Estimated by a model fitted to DFT

With ML-estimated r2SCAN+rVV10, we obtain for Re(0001) on Hf-ended HfB2(0001) (aluminium diboride structure) (remark: this method has passed no lab check, and failed one on pairs that react) a work of separation of 5.2 J/m^2.
Calculations on the monoclinic Nb2Se(001)/L10 NbIr(101) interface with ML-estimated r2SCAN+rVV10 yield a work of separation of 2.1 J/m^2.
Calculations on the hcp Lu(10-10)/rhombohedral NaHoS2(10-14) interface with ML-estimated r2SCAN+rVV10 (remark: this method failed a lab check: work of separation) yield a work of separation of 1.5 J/m^2.
With ML-estimated r2SCAN+rVV10, we obtain for the cubic RbCaF3(110)/cubic CdTe(100) interface a work of separation of 0.5 J/m^2.